Estimated by a model fitted to DFT

Within ML-estimated r2SCAN+rVV10, GaAs (111)A/La<sub>2</sub>O<sub>2</sub>S (0001) is found to have a separation work of 1.3 J m-2.
Ti<sub>2</sub>AlC (0001)/Nb<sub>2</sub>C (100) was studied in ML-estimated r2SCAN+rVV10, where its separation work equals 3.4 J m-2.
LaZn (110)/Sb<sub>2</sub>S<sub>3</sub> (101) was studied in ML-estimated r2SCAN+rVV10 (remark: this method failed a lab check: work of separation), where its separation work equals 2.1 J m-2.
RhSi (111)/RbLaO<sub>2</sub> (0001) was studied in ML-estimated r2SCAN+rVV10 (remark: this method failed a lab check: work of separation), where its separation work equals 0.6 J m-2.
SnO<sub>2</sub> (110)/AgI (100) was studied in ML-estimated r2SCAN+rVV10, where its separation work equals 0.9 J m-2.
NbP (103)/RbDyO<sub>2</sub> (10-14) was studied in ML-estimated r2SCAN+rVV10 (remark: this method failed a lab check: work of separation), where its separation work equals 1 J m-2.
Within ML-estimated r2SCAN+rVV10, FeNi<sub>3</sub> (110)/MnSb (10-10) is found to have a separation work of 3.1 J m-2.
Pm-3n Mo3Ge(110) on Pca21 ZrO2(110) was studied in ML-estimated r2SCAN+rVV10 (remark: this method failed a lab check: work of separation), where its separation work equals 2.5 J m-2.
Within ML-estimated r2SCAN+rVV10, P4/mmm FeNi(001) on P63/mmc PtSb(10-10) is found to have a separation work of 2.7 J m-2.
Within ML-estimated r2SCAN+rVV10, an Al (111) coating on La<sub>2</sub>SiO<sub>5</sub> (100) (remark: this method failed a lab check: a work of adhesion's change between two substrates) is found to have an ideal work of separation (W<sub>sep</sub>) of 1 J m-2.
Within ML-estimated r2SCAN+rVV10, Ca<sub>2</sub>PI (10-14)/BaCeO<sub>3</sub> (001) is found to have a separation work of 0.9 J m-2.
Within ML-estimated r2SCAN+rVV10, ThP (100)/Sb<sub>2</sub>AsS<sub>2</sub> (20-1) (remark: this method failed a lab check: work of separation) is found to have a separation work of 0.8 J m-2.
Mo<sub>3</sub>B<sub>2</sub> (100)/NbIr (110) was studied in ML-estimated r2SCAN+rVV10, where its separation work equals 5.3 J m-2.
Within ML-estimated r2SCAN+rVV10, Ba<sub>2</sub>ZnAs<sub>2</sub> (010)/Sr<sub>3</sub>SiO<sub>5</sub> (101) is found to have a separation work of 0.8 J m-2.
YMg (111)/Sc<sub>2</sub>O<sub>2</sub>S (0001) was studied in ML-estimated r2SCAN+rVV10 (remark: this method failed a lab check: work of separation), where its separation work equals 1.2 J m-2.
Within ML-estimated r2SCAN+rVV10, Imma BaAg2(011) on P63/mmc Nb2AlC(0001) is found to have a separation work of 2.1 J m-2.
Fm-3m Pt(111) on Pbcm TlF(100) was studied in ML-estimated r2SCAN+rVV10 (remark: this method failed a lab check: work of separation), where its separation work equals 1 J m-2.
Cu<sub>2</sub>GeTe<sub>3</sub> (010)/PbClF (001) was studied in ML-estimated r2SCAN+rVV10 (remark: this method failed a lab check: work of separation), where its separation work equals 0.2 J m-2.
Within ML-estimated r2SCAN+rVV10, Im-3m Na(111) on Im-3m Cr(100) is found to have a separation work of 1 J m-2.
Ta<sub>4</sub>AlC<sub>3</sub> (0001)/V (110) was studied in ML-estimated r2SCAN+rVV10, where its separation work equals 5.5 J m-2.
Pnma YScO3(100) on Pnma MoO3(100) was studied in ML-estimated r2SCAN+rVV10, where its separation work equals 0.6 J m-2.
RhSi (111)/YB<sub>2</sub> (10-10) was studied in ML-estimated r2SCAN+rVV10, where its separation work equals 4.8 J m-2.
Within ML-estimated r2SCAN+rVV10, P4/mmm PdHg(110) on P-3m1 CaMg2As2(0001) (remark: this method failed a lab check: work of separation) is found to have a separation work of 1.2 J m-2.
a Pb (111) coating on HfC (001) was studied in ML-estimated r2SCAN+rVV10 (remark: this method has passed no lab check, and failed one on pairs that react), where its ideal work of separation (W<sub>sep</sub>) equals 1.4 J m-2.